Predictions of a model fitted to DFT (not first-principles results):

tetragonal PdRhSr2N (P4/mmm) by ML-r2SCAN => shear elastic modulus 35.2 GPa
amorphous Ge36As23Se41 by ML-r2SCAN with HSE06's shift (remark: a learned potential made the glass; this method failed a lab check) => estimated optical gap E_opt from Tauc extrapolation 0.96 eV
MgAlO(BO3) (Pnma) by ML-r2SCAN (remark: without LO-TO splitting) => highest-frequency Γ mode without LO–TO splitting 1435 cm-1
a-ZnO–Ga2O3–SnO2 (59.8 mol% ZnO, 14.9 mol% Ga2O3, 25.3 mol% SnO2) by ML-r2SCAN+rVV10 (remark: a learned potential made the glass) => mass density ρ_m 5.81 g/cm^3
triclinic Fe9O15H4Br (P1), (101) facet by ML-r2SCAN+U => ionisation energy 6.38 eV
cubic FeNi2S4 (Fd-3m), sulfur vacancy hopping, path: the easiest by ML-r2SCAN on a learned potential's paths => migration barrier 0.95 eV
cubic Mn (I-43m), dilute Sc solute by ML-r2SCAN => solution energy relative to the elemental solute -0.26 eV
cubic BiGaZr6 (Pm-3), (312) facet by ML-r2SCAN => electron work function 3.49 eV